# Properties predicted by machine learning for real and hypothetical materials (not calculations)

Formula & Symmetry & System & Method & Oxygen adsorption energy calculated with the HSE06 hybrid functional [eV] \\
\hline
Ca₆GeO₈ & Fm3̄m & (100) slab & an ML model of the study of adsorption in HSE06 (starting from r²SCAN's structures) & 2.32 \\